an ML model of a dielectric-dependent hybrid + spin-orbit coupling gives SrSn0.75Ti0.25O3/AgNbO3 on SrSn0.75Ti0.25O3(001) (remark: this method failed a lab check) a valence band lineup (first layer measured from the second layer) of -1.21 eV. an ML model of a dielectric-dependent hybrid + spin-orbit coupling gives PbSnO3/CaSnO3 on BaZr0.75Hf0.25O3(001) (remark: this method failed a lab check) a valence band lineup (first layer measured from the second layer) of 1.04 eV. an ML model of a dielectric-dependent hybrid + spin-orbit coupling predicts that SrZr0.75Sn0.25O3/Ba0.5Ca0.5Zr0.25Hf0.75O3 on LaAlO3(001) (remark: this method failed a lab check) has a valence band lineup (first layer measured from the second layer) of -0.08 eV. an ML model of a dielectric-dependent hybrid + spin-orbit coupling gives the interface of β-AlGaO3 with β-(InxGa1−x)2O3 (x = 0.25) on a (−201) β-Ga2O3 substrate (remark: this method failed a lab check) a valence band lineup (first layer measured from the second layer) of -0.49 eV. an ML model of a dielectric-dependent hybrid + spin-orbit coupling predicts that the interface of KNbO3 with SrZrxGe1−xO3 (x = 0.25) on a (001) K0.5Na0.5Ta0.25Nb0.75O3 substrate (remark: this method failed a lab check) has a valence band lineup (first layer measured from the second layer) of -0.03 eV. an ML model of a dielectric-dependent hybrid + spin-orbit coupling gives the interface of Sr0.5Pb0.5Zr0.5Sn0.5O3 with LaGaxSc1−xO3 (x = 0.5) on a (001) KTaO3 substrate (remark: this method failed a lab check) a valence band lineup (first layer measured from the second layer) of 0.61 eV. an ML model of a dielectric-dependent hybrid + spin-orbit coupling gives the interface of β-Al1.25In0.5Ga0.25O3 with β-AlxIn1−xGaO3 (x = 0.75) on a (−201) β-Ga2O3 substrate (remark: this method failed a lab check) a valence band lineup (first layer measured from the second layer) of 0.06 eV. an ML model of a dielectric-dependent hybrid + spin-orbit coupling predicts that the interface of β-Al1.25In0.5Ga0.25O3 with β-Al1.25In0.25Ga0.5O3 on a (001) β-Al1.5In0.5O3 substrate (remark: this method failed a lab check) has a valence band lineup (first layer measured from the second layer) of 0.11 eV. an ML model of a dielectric-dependent hybrid + spin-orbit coupling gives K0.5Ag0.5Ta0.75Nb0.25O3/LaSc0.75In0.25O3 on SrTiO3(001) (remark: this method failed a lab check) a valence band lineup (first layer measured from the second layer) of 0.30 eV. an ML model of a dielectric-dependent hybrid + spin-orbit coupling gives the interface of LaGaxSc1−xO3 (x = 0.25) with SrZrxHf1−xO3 (x = 0.5) on a (001) SrZrO3 substrate (remark: this method failed a lab check) a valence band lineup (first layer measured from the second layer) of 0.54 eV. an ML model of a dielectric-dependent hybrid + spin-orbit coupling gives BiAl0.25Lu0.75O3/CaHfO3 on SrTiO3(001) (remark: this method failed a lab check) a valence band lineup (first layer measured from the second layer) of 1.32 eV. an ML model of a dielectric-dependent hybrid + spin-orbit coupling predicts that the interface of LaAlxLu1−xO3 (x = 0.25) with LaScxIn1−xO3 (x = 0.25) on a (001) CaSnO3 substrate (remark: this method failed a lab check) has a valence band lineup (first layer measured from the second layer) of 0.29 eV.